Properties predicted by machine learning for materials that may not exist (not simulated directly)

PdNb4Se8 (No. 194) by ML-DFT-r2SCAN -> shear modulus 33.3 GPa
AgCdInS3 (No. 20) by ML-r²SCAN+rVV10 -> shear modulus 14.2 GPa
Cd2Co4O3F9 (I212121) by ML-r²SCAN+U -> shear modulus 33.8 GPa
Si8Ni17PoGe2O39 (No. 6) by ML-r²SCAN+U -> shear modulus 86 GPa
Fe5Bi8 (No. 2) by ML-DFT-r2SCAN -> shear modulus 15.5 GPa
Li2HfGeO5 (No. 13) by ML-DFT-r2SCAN -> shear modulus 56 GPa
Ba3MgCe4As8 (No. 166) by ML-r²SCAN+rVV10 -> shear modulus 33.4 GPa
Cs2CaP2O6 (R-3m) by ML-DFT-r2SCAN -> shear modulus 34.8 GPa
BaMnN3 (Cmcm) by ML-DFT-r2SCAN -> shear modulus 34.1 GPa
LiNaF4 (No. 14) by ML-DFT-r2SCAN -> shear modulus 18.5 GPa
Mg3Mo4PdO12 (No. 29) by ML-r²SCAN+U -> shear modulus 76 GPa
CaSb2B4O12 (No. 15) by ML-DFT-r2SCAN -> shear modulus 51 GPa